Properties predicted by machine learning for real and hypothetical materials (not simulated directly).

ML-r²SCAN run on InS₂Si₄As in I-42m, #121, temperature: 300 finished: κL (avg., isotopically pure, 300 K, r2SCAN-BTE) = 13 W/m-K
ML-r²SCAN run on Rb₂ScAlS₄ in C2, #5 (remark: without LO-TO splitting) finished: highest phonon wavenumber at q = 0 (without LO–TO splitting) = 468 1/cm